About these data: all values are estimated by a machine-learned model of the named method and are neither calculated nor measured. Some random noise has been added.

What does ML-predicted r2SCAN give for the relaxed work of separation (impurity left on the energetically preferred surface) of La (111) in contact with Ti-terminated TiB₂ (0001) across an interface containing carbon at a coverage of 1.50 ML (remark: not checked against measurements)? about 3.9 J m⁻².
ML-predicted r²SCAN+rVV10 predicts the relaxed film-substrate work of separation for the Re (0001)-on-MoO₂ (010) interface carrying oxygen at an areal density of 6.2 nm^-2 (remark: this method has passed no lab check, and failed one on pairs that react) to be 1.80 J m⁻².
With the ML-predicted r2SCAN functional, the separation energy per unit area (after relaxation, impurity kept on the side that minimizes the energy) for the K (110)/YB₆ (111) interface after the addition of aluminum impurities at 8.3e14 cm⁻² (remark: not checked against measurements) works out to about 0.9 J m⁻².
For the relaxed work of separation (cost per unit area of detaching the film, with the impurity on the more favourable face) for Ru (0001)/quartz-structured GeO₂ (0001) with 9.5 atoms of fluorine per square nanometre between film and substrate (remark: not checked against measurements), the ML-predicted r2SCAN value is 0.15 J m⁻².
For TiAl (101) on PtCoO₂ (011̄2) with 13.8 atoms of hydrogen per square nanometre trapped beneath the film (remark: this method has passed no lab check, and failed one on pairs that react), the relaxed adhesion energy (work per area to split the interface, minimized over which surface keeps the impurity) at the ML-predicted r²SCAN+rVV10 level of theory is 1.94 J m⁻².
ML-predicted r2SCAN | the AgMg (110)/Si-terminated Ti₃SiC₂ (0001) interface with an amount of sulfur equivalent to 0.42 ML (remark: not checked against measurements) | interfacial work of separation | 0.68 J m⁻²
Note that the ML-predicted r2SCAN relaxed separation work (lower of the values for leaving the impurity on the film or on the substrate) for Ta (110) on AlF₃ (101̄0) with sulfur at an areal density of 8.3 nm^-2 between them (remark: not checked against measurements) is 0.1 J m⁻².
The value we adopt for the ML-predicted r²SCAN+rVV10 work of adhesion (energy per area to part the interface into relaxed surfaces, leaving the impurity where the energy is lower) of the Ag (111)/W-terminated WC (0001) stack with a sheet density of 3.9e14 boron atoms per cm² between the layers (remark: this method has passed no lab check, and failed one on pairs that react) is 3.1 J m⁻².
With ML-predicted r2SCAN, the relaxed work of separation (cost per unit area of detaching the film, with the impurity on the more favourable face) for Ta (110) on ZrO2-terminated BaZrO₃ (001) with chlorine at 0.56 monolayer coverage where the two meet (remark: not checked against measurements) is about 0.1 J m⁻².
In ML-predicted r²SCAN+rVV10, the relaxed work of separation (cost per unit area of detaching the film, with the impurity on the more favourable face) associated with Cu (001) deposited over 1/2 ML of oxygen on CaF₂ (111) (remark: this method failed a lab check: a work of adhesion's change between two substrates) is about 0.4 J m⁻².
Estimated relaxed work of separation for the Cd (0001)-on-B-terminated HfB₂ (0001) interface carrying chlorine at 3.9 atoms per nm² (remark: not checked against measurements) (ML-predicted r2SCAN): about 0.7 J m⁻².
Turning to Bi (0001) bonded to Pd₂Si (101̄1) with 9.4 atoms of fluorine per square nanometre in between (remark: not checked against measurements), the ML-predicted r2SCAN interfacial work of separation amounts to 0.4 J m⁻².
For the Ta (110)/Ti-terminated Ti₅Si₃ (0001) junction incorporating hydrogen at 5.6 atoms per nm² (remark: not checked against measurements), the relaxed adhesion energy (work per area to split the interface, minimized over which surface keeps the impurity) expected from ML-predicted r2SCAN is 2.7 J m⁻².
The work of separation after relaxation for an interface holding 2/3 ML of silicon between Cu (111) and MoO₂ (010) (remark: not checked against measurements), according to ML-predicted r2SCAN, is 1.0 J m⁻².
ML-predicted r²SCAN+rVV10 interfacial work of separation for an interface holding oxygen at 10.2 atoms per nm² between TiAl (101) and ZrO2-terminated BaZrO₃ (001) (remark: this method failed a lab check: a work of adhesion's change between two substrates): 1.3 J m⁻².
Density functional theory with ML-predicted r²SCAN+rVV10 puts the relaxed work of separation for a film of CuAu (101) on YB₆ (111) with an amount of hydrogen equivalent to 0.17 ML at the interface (remark: this method has passed no lab check, and failed one on pairs that react) at 1.8 J m⁻².
Our ML-predicted r²SCAN+rVV10 estimate of the work of adhesion (energy per area to part the interface into relaxed surfaces, leaving the impurity where the energy is lower) for the NiAl (110)/NiSi (111) interface with boron at a coverage of 0.17 ML (remark: this method has passed no lab check, and failed one on pairs that react) is about 3.2 J m⁻².
Using ML-predicted r2SCAN, we find that the relaxed adhesion energy (work per area to split the interface, minimized over which surface keeps the impurity) for Ni (111) in contact with ZrN (110) across an interface containing hydrogen at 11.3 atoms per nm² (remark: not checked against measurements) is 2.23 J m⁻².
